Note: every value here is a machine-learned estimate of the named method's result; none was calculated or measured. Some random noise has been added.

The separation energy per unit area (after relaxation, impurity kept on the side that minimizes the energy) that ML-predicted r2SCAN+rVV10 assigns to V(110) on bixbyite-type Y2O3(110) with S at an areal density of 11.4 nm^-2 trapped beneath the film (remark: this method failed a lab check: a work of adhesion's change between two substrates) is about 0.69 J/m2.
For the impurity-modified work of separation for O-ended delafossite-type PdCoO2(0001) covered first with an amount of O equivalent to 0.29 ML and then with Ru(0001) (remark: this method has passed no lab check, and failed one on pairs that react), the ML-predicted r2SCAN+rVV10 value is about 1.5 J/m².
The entry for Au(001) on rutile-type GeO2(100) with Cl at 4.0 atoms per nm² where the two meet (remark: not checked against measurements) records the ML-predicted r2SCAN relaxed separation work (lower of the values for leaving the impurity on the film or on the substrate) as 0.15 J/m².
Turning to crystalline InGaZnO4, with Ga and Zn ordered in rows containing the Sc_Zn substitutional defect and one W atom in place of a host Zn atom as nearest neighbours, the ML-predicted HSE06 neutral-pair binding energy amounts to -0.4 eV.
System: interstitial Sc bound to a vacancy whose nearest neighbours include two As in Si; functional: ML-predicted HSE06; interstitial binding energy (relative to the existing neutral cluster and a distant neutral interstitial, positive if bound): 3.3 eV.
